RbSi2O3 [P-43n], at a temperature of 300 K / ML-r2SCAN meta-GGA / phonon thermal conductivity of the isotopically pure crystal: 2.68 W/mK
Na2MnVGe4O12 [C2/c], at a temperature of 300 K / ML-r2SCAN+U / phonon thermal conductivity of the isotopically pure crystal: 2.97 W/mK
La2FeAlO6 [R-3], at 300 K / ML-r2SCAN+U / phonon thermal conductivity of the isotopically pure crystal: 3.7 W/mK
RuAl(BO3)2 [R-3], at a temperature of 300 K / ML-r2SCAN+U / phonon thermal conductivity of the isotopically pure crystal: 34 W/mK
calcium selenogallate (CaGa2Se4) [Cccm] / ML-r2SCAN+rVV10 / average LTC at 300 K excluding isotope scattering, from r2SCAN Boltzmann transport calculations: 2.24 W/mK
CaMg2Be3Mo2O12 [P21/c], at a temperature of 300 K / ML-r2SCAN meta-GGA / phonon thermal conductivity of the isotopically pure crystal: 4.4 W/mK
Hg(AsF6)Cl [C2], at 300 K / ML-r2SCAN meta-GGA / phonon thermal conductivity of the isotopically pure crystal: 0.69 W/mK
Tl3SbAs2S6 [P-4], at a temperature of 300 K / ML-r2SCAN+rVV10 / phonon thermal conductivity of the isotopically pure crystal: 0.35 W/mK
CsRb5SrSi8O20 [Pm], temperature: 300 / ML-r2SCAN meta-GGA / average LTC at 300 K excluding isotope scattering, from r2SCAN Boltzmann transport calculations: 0.74 W/mK
Ba9Li4Pd6O21 [P-1], at a temperature of 300 K / ML-r2SCAN meta-GGA / phonon thermal conductivity of the isotopically pure crystal: 1.75 W/mK
MgGa4Sb4Te [R3m] / ML-r2SCAN+rVV10 / average LTC at 300 K excluding isotope scattering, from r2SCAN Boltzmann transport calculations: 15.7 W/mK
RaAl4S7 [Pc], temperature: 300 / ML-r2SCAN meta-GGA / average LTC at 300 K excluding isotope scattering, from r2SCAN Boltzmann transport calculations: 0.80 W/mK
Ba24HgHf5O34(O2) [P1] / ML-r2SCAN meta-GGA / average LTC at 300 K excluding isotope scattering, from r2SCAN Boltzmann transport calculations: 1.18 W/mK
SrLa2Ta2N6 [I4/mmm], at a temperature of 300 K / ML-r2SCAN meta-GGA / phonon thermal conductivity of the isotopically pure crystal: 5.4 W/mK
CsTlZnSiSe4 [C2/c] / ML-r2SCAN meta-GGA / average LTC at 300 K excluding isotope scattering, from r2SCAN Boltzmann transport calculations: 0.33 W/mK
Lu6MnNi12O25 [I4/mmm], at 300 K / ML-r2SCAN+U / phonon thermal conductivity of the isotopically pure crystal: 9.8 W/mK